AlCu$_{8}$Ga$_{4}$O$_{16}$Y$_{3}$ (C2/c, monoclinic) was studied in ML-r²SCAN (remark: without LO-TO splitting), where its top zone-centre optical mode equals 751 cm⁻¹.
Within ML-r2SCAN+rVV10, Ba$_{2}$Se$_{3}$Zn (Pnma, orthorhombic) (remark: without LO-TO splitting) is found to have a top zone-centre optical mode of 216 cm⁻¹.
P$_{4}$PdSi$_{3}$ (Pmn2$_{1}$, orthorhombic) was studied in ML-r²SCAN (remark: without LO-TO splitting), where its top zone-centre optical mode equals 522 cm⁻¹.
barium metaantimonate (P2$_{1}$, monoclinic) was studied in ML-r²SCAN (remark: without LO-TO splitting), where its top zone-centre optical mode equals 746 cm⁻¹.